# Learned estimates of DFT results for known or invented materials

ML-r²SCAN gives a film of ScNi₂ on InAlAs₂(110) an interface energy per unit area of 0.28 J/m^2. ML-r²SCAN predicts that a film of ytterbium on zinc oxide (000-1) has an interface energy per unit area of -7.03 J/m^2. ML-r²SCAN gives a film of scandium antimonide on β-Ga₂O₃(010) an interface energy per unit area of -1.76 J/m^2. ML-r²SCAN predicts that Nb2AlC on InGaAs2(110) has an interface energy per unit area of 0.42 J/m^2.